Output of a DFT surrogate for materials that may not exist (not simulated directly)

With ML-r²SCAN, we obtain for magnesium selenate (MgSeO₄) in #63 a hole effective mass m_h* of 2.42 mₑ.
Calculations on GaGe₃N₅ in #62 with ML-r²SCAN yield a hole effective mass m_h* of 1.79 mₑ.
With ML-r2SCAN+rVV10, we obtain for Na₃TaSe₃S in #160 a hole effective mass m_h* of 1.83 mₑ.
Calculations on MgHf(BO₃)₂ in #2 with ML-r2SCAN+U yield a hole effective mass m_h* of 3.03 mₑ.
With ML-r²SCAN, we obtain for Na₃Zn₂Ga₃H₁₆ in #6 a hole effective mass m_h* of 1.98 mₑ.
Calculations on In(TeO₃)F in #11 with ML-r²SCAN yield a hole effective mass m_h* of 2.96 mₑ.
Calculations on C22H18ZnN8O8 in P-1 with ML-r2SCAN+rVV10 yield a hole effective mass m_h* of 11.7 mₑ.
With ML-r²SCAN, we obtain for LiGe₂N₃ in #36 a hole effective mass m_h* of 1.91 mₑ.
With ML-r2SCAN+U, we obtain for CsTlCo2Br8 in P-1 a hole effective mass m_h* of 4.9 mₑ.
With ML-r2SCAN+rVV10, we obtain for InXeF₇ in #14 a hole effective mass m_h* of 9.0 mₑ.
Calculations on K₂UMoO₆ in #139 with ML-r2SCAN+U yield a hole effective mass m_h* of 2.94 mₑ.
With ML-r2SCAN+rVV10, we obtain for Zn₃In₂F₈ in #12 a hole effective mass m_h* of 1.50 mₑ.